| Crystal | Symmetry | System | Functional | Remark | Result |
|---|---|---|---|---|---|
| Sc6C2AsS3 | C2/m | - | ML-r2SCAN meta-GGA | - | estimated band gap 0.00 eV |
| amorphous Al2O3 covered by crystalline AlHfC2, with 7 interfacial O atoms per nm² | - | - | ML-r2SCAN meta-GGA | a learned potential made the glass | unrelaxed work of separation 1.91 J/m² |
| BaBiRuO6 (barium bismuth ruthenium oxide) | P312, #149 | - | ML-HSE06 hybrid DFT | - | estimated band gap 2.04 eV |
| amorphous Sn47La45Se8 | - | - | ML-r2SCAN with HSE06's shift | a learned potential made the glass; this method failed a lab check | estimated Tauc gap 1.76 eV |
| NaVO3 (sodium metavanadate) | Fdd2, #43 | - | ML-r2SCAN meta-GGA | - | mean lattice thermal conductivity with one isotope of each element at 300 K by the Boltzmann equation in r2SCAN 1.23 W/(m K) |
| cubic BaMoO3(100) on cubic BaZrO3(100) | - | - | ML-r2SCAN+rVV10 | this method failed a lab check | work of separation 3.11 J/m² |
| Al solute in Mo at 400 K | - | - | ML-r2SCAN meta-GGA | - | free energy of segregation to grain boundaries -0.26 eV |
| La3AlBr3 (lanthanum aluminum bromide) | Pm-3m, #221 | (3 3 1) face | ML-r2SCAN meta-GGA | - | surface energy 0.56 J/m2 |